Surrogate-model predictions

ML-estimated HSE06 predicts that F on C's site next to interstitial K in 4H-SiC has a complex binding energy for total charge +3 of -0.24 eV.

estimated HSE06 gives Li on the Hf site paired with Nb in place of one Hf atom in monoclinic HfO2 [P21/c] a neutral-state association energy of 3.09 eV.